Neural-network predictions for known or invented materials

| Crystal | Symmetry | Case | Method | Phonon frequency below which 90% of the heat is carried [cm-1] |
|---|---|---|---|---|
| monoclinic Zn3NiGe8F24 | P21/c | T = 300 K | ML-r²SCAN+U | 165 |
| trigonal Ba2Bi2Se5 | P-3m1 | T = 300 K | ML-r²SCAN+rVV10 | 102 |
| KGd(SeO4)2 | P-3m1 | at 300 K | ML-DFT (r2SCAN) | 195 |
| monoclinic GeOTe | P21/c | T = 300 K | ML-r²SCAN+rVV10 | 198 |
| triclinic Al2V6Si3PbO16 | P1 | T = 300 K | ML-r²SCAN+U | 236 |
| monoclinic Mg3Sr2CaO6 | C2/m | T = 300 K | ML-DFT (r2SCAN) | 263 |
| orthorhombic AgNiF3 | Cmcm | T = 300 K | ML-DFT (r2SCAN) | 265 |
| orthorhombic TlRbS | Pnma | T = 300 K | ML-DFT (r2SCAN) | 77 |
| ullmannite-type BiIrTe | - | T = 300 K | ML-DFT (r2SCAN) | 95 |
| monoclinic Ba6Te2Se3Po | C2/m | T = 300 K | ML-r²SCAN+rVV10 | 77 |
| orthorhombic Pb2CuO3 | Immm | T = 300 K | ML-DFT (r2SCAN) | 231 |
| tetragonal RhAsO3 | I4/mmm | T = 300 K | ML-DFT (r2SCAN) | 179 |
| monoclinic CaCo2O4 | P21/m | T = 300 K | ML-r²SCAN+U | 294 |
| trigonal GeTi3O8 | P3221 | T = 300 K | ML-DFT (r2SCAN) | 242 |
| tetragonal Rb3TlAs2 | I41md | T = 300 K | ML-DFT (r2SCAN) | 65.2 |
| BaTaCu2As3 | C2 | at 300 K | ML-r²SCAN+rVV10 | 92 |